Machine-learning estimates, not calculations

## hexagonal La₂O₃ [P-3m1], defect pair of a phosphorus-on-oxygen substitution and a fluorine-on-oxygen substitution
ML-estimated HSE06 results
E_b (neutral defects, isolated defects minus complex): 2.62 eV

## rutile GeO2 [P42/mnm], S on O's site next to Sc on Ge's site
ML-predicted HSE06 results
E_b (S(O)[+] + Sc(Ge)[-] -> (S(O)-Sc(Ge))[0], isolated defects minus complex): 0.68 eV

## zircon-type ZrSiO₄, defect pair of an interstitial lithium atom and a vacancy on the zirconium sublattice
ML-HSE06 results
E_b (neutral defects, isolated defects minus complex): 6.78 eV

## 2H-WS₂ [P6₃/mmc], defect pair of an yttrium-on-tungsten substitution and an indium-on-tungsten substitution
ML-estimated HSE06 results
remark: shallow levels aren't counted
double acceptor level (-/2-) above E_v: 0.69 eV

## cubic GaP, defect pair of a selenium-on-phosphorus substitution and a niobium-on-gallium substitution
surrogate HSE06 results
remark: shallow levels aren't counted
donor level (+/0) above E_v: 1.67 eV

## polar orthorhombic HfO₂, yttrium hopping between interstitial positions, q=+1
surrogate r2SCAN results
migration barrier: 2.12 eV

## rocksalt ZrN, manganese–vacancy pair moving on the nitrogen sublattice
estimated r2SCAN results
migration barrier: 3.81 eV

## hexagonal BN, defect pair of an interstitial fluorine atom and a magnesium-on-boron substitution
surrogate HSE06 results
E_b (Mg(B)[0] + Fᵢ[-] -> (Mg(B)-Fᵢ)[-], isolated defects minus complex): 1.9 eV

## 2H-MoS₂ [P6₃/mmc], defect pair of a lanthanum-on-molybdenum substitution and a carbon-on-sulfur substitution
estimated HSE06 results
E_b (neutral defects, isolated defects minus complex): 1.09 eV

## rutile (TiO₂), defect pair of a phosphorus-on-titanium substitution and a magnesium-on-titanium substitution
ML-HSE06 results
remark: shallow levels aren't counted
transition level (+/-) above E_v: 0.51 eV

## 2H-WSe₂, defect pair of a vacancy on the selenium sublattice and a sodium-on-tungsten substitution
ML-HSE06 results
E_b (Na(W)[3-] + V(Se)[0] -> (Na(W)-V(Se))[3-], isolated defects minus complex): 0.91 eV

## β-Si₃N₄, defect pair of a titanium-on-silicon substitution and an arsenic-on-silicon substitution
surrogate HSE06 results
E_b (As(Si)[-] + Ti(Si)[2-] -> (As(Si)-Ti(Si))[3-], isolated defects minus complex): -0.28 eV

## α-Al₂O₃, defect pair of a tellurium-on-oxygen substitution and an antimony-on-aluminum substitution
surrogate HSE06 results
E_b (Sb(Al)[2-] + Te(O)[0] -> (Sb(Al)-Te(O))[2-], isolated defects minus complex): 1.05 eV

## bixbyite In₂O₃ [Ia-3], defect pair of a titanium-on-indium substitution and a lutetium-on-indium substitution
ML-estimated HSE06 results
E_b (Lu(In)[0] + Ti(In)[+] -> (Lu(In)-Ti(In))[+], isolated defects minus complex): 0.07 eV

## 4H-SiC [P63mc], Cl on C's site next to S on C's site
surrogate HSE06 results
remark: shallow levels aren't counted
transition level (4+/3+) above E_v: 1.08 eV

## ZnGaInO₄ [P2/m], defect pair of a vacancy on the oxygen sublattice and a boron-on-gallium substitution, ordered alloy structure
ML-predicted HSE06 results
E_b (B(Ga)[0] + V(O)[0] -> (B(Ga)-V(O))[0], isolated defects minus complex): 0.08 eV

## tetragonal SnO, silver hopping between interstitial positions, q=+2
surrogate HSE06 results
migration barrier: 0.54 eV

## hexagonal GaN, defect pair of a gallium interstitial and a zirconium-on-gallium substitution
estimated HSE06 results
E_b (Zr(Ga)[+] + Gaᵢ[+] + e⁻ -> (Zr(Ga)-Gaᵢ)[+], isolated defects minus complex): 0.38 eV

## ordered zincblende SiGe, tin hopping between interstitial positions, q=+1
ML-predicted r2SCAN results
migration barrier: 1.39 eV

## diamond cubic Si, defect pair of an interstitial sodium atom and a substitutional tellurium dopant
ML-estimated HSE06 results
E_b (neutral defects, isolated defects minus complex): 0.41 eV

## monoclinic Ga₂O₃, defect pair of a silicon-on-gallium substitution and a carbon-on-gallium substitution
ML-estimated HSE06 results
E_b (C(Ga)[2+] + Si(Ga)[+] -> (C(Ga)-Si(Ga))[3+], isolated defects minus complex): -0.17 eV

## low quartz (SiO₂), defect pair of an antimony-on-silicon substitution and a carbon-on-silicon substitution
ML-estimated HSE06 results
E_b (neutral defects, isolated defects minus complex): 0.92 eV

## wurtzite ZnO [P63mc], Al on Zn's site next to interstitial Zn
surrogate HSE06 results
remark: shallow levels aren't counted
transition level (3+/+) above E_v: 2.34 eV

## zincblende GaSb, hafnium hopping between interstitial positions, q=+4
ML-r2SCAN results
migration barrier: 1.54 eV

## ZrHfO₄ [Pc], defect pair of a cadmium-on-hafnium substitution and an arsenic-on-hafnium substitution, ordered alloy structure
ML-predicted HSE06 results
remark: shallow levels aren't counted
transition level (-/3-) above E_v: 3.73 eV

## cubic CeO₂, defect pair of a sodium-on-cerium substitution and a chlorine-on-oxygen substitution
ML-HSE06 results
E_b (Fermi energy at mid-gap, isolated defects minus complex): 1.37 eV

## zincblende ZnTe, fluorine–vacancy pair moving on the tellurium sublattice, q=-1
ML-predicted HSE06 results
migration barrier: 2.13 eV

## zinc-blende GaAs [F-43m], K on Ga's site next to Si on Ga's site
ML-estimated HSE06 results
E_b (K(Ga)[-] + Si(Ga)[+] -> (K(Ga)-Si(Ga))[0], isolated defects minus complex): 0.62 eV

## wurtzite AlN [P6₃mc], defect pair of an interstitial chlorine atom and a tantalum-on-aluminum substitution
surrogate HSE06 results
E_b (Fermi energy at the valence band edge, isolated defects minus complex): -0.9 eV

## diamond-cubic Ge [Fd-3m], defect pair of a substitutional potassium dopant and a substitutional copper dopant
ML-predicted HSE06 results
E_b (Cu(Ge)[-] + K(Ge)[0] -> (Cu(Ge)-K(Ge))[-], isolated defects minus complex): 1.78 eV

## zincblende InP, sulfur hopping between interstitial positions, q=+2
ML-r2SCAN results
migration barrier: 1.23 eV

## BeO [P63mc], P migration by the interstitial mechanism, wurtzite, charge -1
surrogate r2SCAN results
migration barrier: 1.51 eV